# Estimates from a network trained on simulations for real and hypothetical materials

ML-r2SCAN+rVV10 gives non-crystalline ZrAlHfSiOxNy (Zr:Al:Hf:Si = 45:25:23:7, O:N = 16:84) (remark: a learned potential made the glass) an energy of formation ΔEf of -1.9 eV per atom. ML-r2SCAN meta-GGA gives a (111)-oriented Ni₃Sb surface [Pm3̄n] a γ_surf of 1.3 J m-2. ML-r2SCAN meta-GGA predicts that amorphous Al45Zn27Si20P8 oxide (remark: a learned potential made the glass) has a static dielectric constant of 8. ML-r2SCAN meta-GGA predicts that LiCu2PS4 [Pmn21] has a formation energy per atom of -0.6 eV per atom.